Estimated by a model fitted to DFT

## hexagonal Pt₂Si₃(101̄0) on top of orthorhombic ScGe(010)
ML-predicted r2SCAN+rVV10 results
interfacial work of separation: 2.2 J/m2

## Al3Sc(111) on V-ended VB2(0001) (aluminium diboride structure)
ML-predicted r2SCAN+rVV10 results
remark: this method has passed no lab check, and failed one on pairs that react
interfacial work of separation: 4.1 J/m2

## trigonal AgScSe₂(101̄2) on top of cubic MgSe(100)
ML-predicted r2SCAN+rVV10 results
interfacial work of separation: 0.7 J/m2

## tetragonal MoSi₂(001) on top of cubic K₂SiF₆(110)
ML-predicted r2SCAN+rVV10 results
remark: this method failed a lab check: work of separation
interfacial work of separation: 0.3 J/m2

## monoclinic TaS₃(101̄) on top of rhombohedral RbTmO₂(101̄4)
ML-predicted r2SCAN+rVV10 results
remark: this method failed a lab check: work of separation
interfacial work of separation: 0.6 J/m2

## zinc-blende ZnTe(100) on top of stannite Cu₂CdSnTe₄(001)
ML-predicted r2SCAN+rVV10 results
interfacial work of separation: 0.8 J/m2

## WC-type MoP(0001) on top of tetragonal BaHI(001)
ML-predicted r2SCAN+rVV10 results
remark: this method failed a lab check: work of separation
interfacial work of separation: 0.9 J/m2

## orthorhombic FeB(001) on top of cubic Ca(100)
ML-predicted r2SCAN+rVV10 results
interfacial work of separation: 2.2 J/m2